Machine-learning estimates, not calculations

Calculations on Fm-3m KI(110) on R-3m KErS2(0001) with ML-predicted r2SCAN+rVV10 yield a W_sep of 0.34 J/m^2.
Calculations on Fd-3m LaNi2(111) on P42/mnm GeO2(101) with ML-predicted r2SCAN+rVV10 (remark: this method failed a lab check: work of separation) yield a W_sep of 2.74 J/m^2.
Calculations on NiAl(110) deposited on Mo-terminated rhombohedral MoB2-structured MoB2(0001) with ML-predicted r2SCAN+rVV10 (remark: this method has passed no lab check, and failed one on pairs that react) yield a W_sep of 4.17 J/m^2.
Calculations on P63/mmc ZrNi3(10-10) on Pm-3m YZn(111) with ML-predicted r2SCAN+rVV10 yield a W_sep of 3.52 J/m^2.
With ML-predicted r2SCAN+rVV10, we obtain for P63mc ZnO(10-10) on P-3m1 Hf2N2S(0001) a W_sep of 1.78 J/m^2.
Calculations on P4/mmm TaRu(110) on P21/m Nb2Se3(10-1) with ML-predicted r2SCAN+rVV10 yield a W_sep of 1.88 J/m^2.
With ML-predicted r2SCAN+rVV10, we obtain for Cmcm Pd3Te2(010) on I4/mcm CoSn2(110) a W_sep of 1.96 J/m^2.
Calculations on Pm-3m ScPd3(100) on P63/mmc LaSeF(10-10) with ML-predicted r2SCAN+rVV10 (remark: this method failed a lab check: work of separation) yield a W_sep of 0.79 J/m^2.
Calculations on F-43m SiGe(110) on R-3m KYS2(10-14) with ML-predicted r2SCAN+rVV10 yield a W_sep of 0.66 J/m^2.
With ML-predicted r2SCAN+rVV10, we obtain for Ta(110) deposited on Si-terminated 312 MAX-structured Ti3SiC2(0001) (remark: this method has passed no lab check, and failed one on pairs that react) a W_sep of 4.98 J/m^2.
With ML-predicted r2SCAN+rVV10, we obtain for Im-3m Li(100) on R-3c InBO3(10-14) (remark: this method failed a lab check: work of separation) a W_sep of 1.77 J/m^2.
Calculations on P63/mmc Lu(10-10) on R-3m NaYS2(0001) with ML-predicted r2SCAN+rVV10 (remark: this method failed a lab check: work of separation) yield a W_sep of 0.85 J/m^2.
Calculations on P-3m1 NiTe2(0001) on Pnma SrCO3(001) with ML-predicted r2SCAN+rVV10 (remark: this method failed a lab check: work of separation) yield a W_sep of 0.28 J/m^2.
With ML-predicted r2SCAN+rVV10, we obtain for Cmcm CaPtO3(011) on Fm-3m SrS(100) a W_sep of 1.29 J/m^2.
With ML-predicted r2SCAN+rVV10, we obtain for Pm-3m TiIr3(110) on P21/c SrNb2O6(010) (remark: this method failed a lab check: work of separation) a W_sep of 1.66 J/m^2.
Calculations on P6222 TaGe2(0001) on Cmcm CrB(010) with ML-predicted r2SCAN+rVV10 yield a W_sep of 4.47 J/m^2.
Calculations on Pm-3m LaSn3(110) on Pm-3m ScPd3(111) with ML-predicted r2SCAN+rVV10 yield a W_sep of 2.39 J/m^2.
Calculations on Fm-3m HoTe(100) on Pm-3m TbHg(100) with ML-predicted r2SCAN+rVV10 yield a W_sep of 1.66 J/m^2.
With ML-predicted r2SCAN+rVV10, we obtain for Pna21 BiInO3(010) on Pm-3m BaSnO3(100) a W_sep of 1.45 J/m^2.
With ML-predicted r2SCAN+rVV10, we obtain for Ir(001) deposited on CrB-structured YSi(010) (remark: this method has passed no lab check, and failed one on pairs that react) a W_sep of 4.02 J/m^2.
Calculations on P4/mbm Nb3B2(111) on I-42d AgInSe2(110) with ML-predicted r2SCAN+rVV10 (remark: this method failed a lab check: work of separation) yield a W_sep of 2.57 J/m^2.
With ML-predicted r2SCAN+rVV10, we obtain for P63/mmc La(0001) on Pa-3 PdSb2(100) a W_sep of 2.41 J/m^2.
With ML-predicted r2SCAN+rVV10, we obtain for Pm-3m ScPd3(100) on F-43m GaP(100) (remark: this method failed a lab check: work of separation) a W_sep of 3.05 J/m^2.
Calculations on R-3c LaCuO3(11-20) on I4/m Zr5Te4(100) with ML-predicted r2SCAN+rVV10 yield a W_sep of 3.65 J/m^2.